At the ML-r²SCAN with HSE06 band edges level, interstitial lithium (Li$_{i}$) in Si in Fd-3m, #227 (growth conditions giving the lowest defect formation energy) (remark: further charges may be stable) shows a ΔH$_{f}$ (E$_{F}$ = E$_{VBM}$ + E$_{g}$/2) of 0.30 eV. At the ML-r²SCANh level, Y17Bi6FeO36 in P1 shows a predicted bandgap energy of 3.32 eV. According to ML-r2SCAN, a ZnAl electrode on amorphous HfO$_{2}$ (remark: a learned potential made the glass) has an unrelaxed W$_{sep}$ of 1.84 J/m². At the ML-r2SCAN level, Rh$_{2}$Ge$_{9}$Ag in P4/mmm, #123 shows a plasma energy ħω_p of 4.00 eV. At the ML-r²SCAN+rVV10 with HSE06 band edges level, a P6$_{3}$/mmc NiAs(10-10) contact to Ia-3 Tm$_{2}$O$_{3}$(110) (remark: this method failed a lab check; 4f levels left out) shows a φ$_{Bn}$ of 2.42 eV. At the ML-r²SCAN+rVV10 level, Rb$_{4}$GaAgCl$_{9}$ in P1, #1 shows an electron band mass of 10.1 m_e. According to ML-HSE06, LaPuCd2Ta2O2 in P4mm has a predicted bandgap energy of 0.00 eV. At the ML-r2SCAN level, Na$_{4}$ScAs$_{8}$Rh$_{3}$O$_{28}$ in P-1, #2 shows an effective mass of holes of 6.9 m_e.